Crystal  Symmetry  Functional  Energy separation between the two lowest conduction bands [eV]
Rb4ZnSi2O7  P-1, #2  ML-DFT-r2SCAN  1.78
NbO2Cl  R3m  ML-r²SCAN+rVV10  0.64
NaGe4N3  P-1, #2  ML-DFT-r2SCAN  0.54
C6H8BKN4  Cmc21  ML-r²SCAN+rVV10  0.01
CaAsS3  P21/c, #14  ML-r²SCAN+rVV10  0.00
Sr2Sb2O5  P21/c  ML-r²SCAN+rVV10  0.14
Se9H7FO4  P-1, #2  ML-r²SCAN+rVV10  0.09
H26C11SeN18O7  P1, #1  ML-r²SCAN+rVV10  0.22